Values estimated by a neural network.

[ML-DFT (r2SCAN)] Cu6Sc2Al in P-1: absorption cross section per particle volume (C_abs/V) for a small sphere immersed in water, 700 to 1350 nm = 4.46 μm²/μm³
[ML-DFT (r2SCAN)] tetragonal Li1 Sb1 Ta1 in P4/nmm: interband contribution to ε2 at 3 eV = 13.3
[ML-r²SCAN+rVV10] monoclinic In4 Ni5 S12 in P2/m: largest site-resolved magnetic moment = 1.27 μB
[ML-r²SCAN+U] tetragonal In1 O6 Sr2 W1 in I-4m2: κL,min = 1.17 W m⁻¹ K⁻¹